Formula  Functional  n-type Schottky barrier height [eV]
YF3 (111) (β-YF3 type)–Mo (110) interface  ML-r2SCAN+rVV10 with HSE06 band edges  3.65
Ag(111) on YPO4(100) (zircon structure)  ML-r2SCAN+rVV10 with HSE06 band edges  3.57